These calculated values have been blurred a little, so none is exact

approximate HSE06 hybrid DFT run on bixbyite In2O3, aluminum-carbon pair (AlIn–CO) finished: ε(4+/2+) − Ev = 2.23 eV
approximate HSE06 hybrid DFT run on HfO2 [Pca21], La on Hf's site next to a vacancy of O finished: binding energy of the complex for La_{Hf}^0 + V_{O}^2+ -> (La_{Hf}-V_{O})^2+ (isolated defects minus complex) = 0.87 eV
approximate HSE06 hybrid DFT run on 4H-SiC, magnesium-titanium pair (MgSi–TiSi) finished: binding energy of the complex for neutral defects (isolated defects minus complex) = -0.09 eV
approximate HSE06 hybrid DFT run on h-BN [P63/mmc], Be on B's site next to a vacancy of B (remark: Be_B–v_B(0) can rearrange into a lower defect; Be_B–v_B(0) has rearranged away from the named sites; Be_B–v_B can rearrange into a lower defect; v_B can rearrange into a lower defect) finished: binding energy of the complex for Be_{B}^0 + V_{B}^0 -> (Be_{B}-V_{B})^0 (isolated defects minus complex) = 2.21 eV